{"formula": "tetragonal LiCuAl2Te4", "sg": "I-4", "xc": "ML-DFT-r2SCAN", "shear modulus [GPa]": 20}
{"formula": "tetragonal LaMgZnIn2", "sg": "I-4m2", "xc": "ML-DFT-r2SCAN", "plasma frequency [eV]": 4.0}
{"formula": "triclinic BeCuOsWBr12", "sg": "P1", "xc": "ML-r2SCAN+rVV10", "electron band mass [m₀]": 7}
{"formula": "Ta3NbN4", "sg": "Pm-3m", "xc": "ML-DFT-PBEsol", "room-temperature resistivity [μΩ cm]": 17}